Estimated by a model fitted to DFT

Within surrogate r²SCAN+rVV10, cubic NiAl(110) deposited on triclinic Te₃SeO₈(001) (remark: this method failed a lab check: work of separation) is found to have a work of separation of 0.54 J/m². cubic Cs₂TeBr₆(100) deposited on cubic GaP(100) was studied in surrogate r²SCAN+rVV10, where its work of separation equals 0.25 J/m². Within surrogate r²SCAN+rVV10, cubic Na₂Se(111) deposited on cubic CoAl₂O₄(100) is found to have a work of separation of 0.92 J/m². Within surrogate r²SCAN+rVV10, I4/mmm TiH2(101) on P6/mmm YGa2(11-20) is found to have a work of separation of 1.91 J/m².